Ir₃SeS₂Cl₉ in C2, #5; ML-hybrid DFT (HSE06); high-frequency dielectric constant ε_∞ 4.86
InGaUO₆ in P321, #150; ML-DFT (r2SCAN); formation energy per atom -2.52 eV atom⁻¹
non-crystalline Si₀.₈₇Y₀.₁₁Sr₀.₀₂O₁.₉₃; ML-hybrid DFT (HSE06) (remark: a learned potential made the glass); estimated gap with tail states 6.00 eV
non-crystalline La₀.₆₄Hf₀.₂₄Te₀.₀₆Zr₀.₀₆O₁.₆₈; ML-r2SCAN+rVV10 (remark: a learned potential made the glass); gravimetric density 6.85 g/cm³
Ba0.5Sr0.5Hf0.5Sn0.5O3/CaZrO3 on SrZr0.25Sn0.75O3(001); an ML model of a dielectric-dependent hybrid + spin-orbit coupling (remark: this method failed a lab check); conduction band offset ΔE_c (positive if lower in the first layer) -0.49 eV
CuHf₄Se₃ in R-3m, #166; ML-DFT (r2SCAN); modulus of rigidity (G) 48.9 GPa
Sn₆O₇F₅ in P1, #1; ML-r2SCAN+U; formation energy per atom -2.05 eV atom⁻¹
CaPdGeO5 in C2/c, V on Pd's site; an ML model of the study of a defect (r2SCAN, against HSE06's band edges, with one trapped carrier's self-interaction removed) (remark: further charges may be stable); mid-gap defect formation energy in the most favourable chemical-potential limit 0.53 eV